formula & symmetry & method & real part of the dielectric function at 633 nm \\
\hline
Rh3Cu & R-3m & ML-r2SCAN meta-GGA & -29 \\
V$_{4}$AlZnB$_{2}$ & P-6m2, No. 187 & ML-r2SCAN meta-GGA & 6 \\
Sr$_{2}$Ac$_{3}$Zn$_{6}$Sn$_{4}$Au & P4/mmm, No. 123 & ML-r2SCAN meta-GGA & 3 \\
SrAg6Sb2 & P4/mmm & ML-r2SCAN meta-GGA & -1 \\
K$_{6}$Ta$_{2}$In$_{5}$Pt$_{7}$Rh$_{4}$ & Cmmm, No. 65 & ML-r2SCAN meta-GGA & 3 \\
Pd$_{2}$TiSn & Fm-3m, No. 225 & ML-r2SCAN meta-GGA & 7 \\
La$_{2}$MnPt$_{2}$Au$_{4}$ & P-3m1, No. 164 & ML-r2SCAN meta-GGA & -1 \\
LaFePb$_{3}$ & I4mm, No. 107 & ML-r2SCAN meta-GGA & -2 \\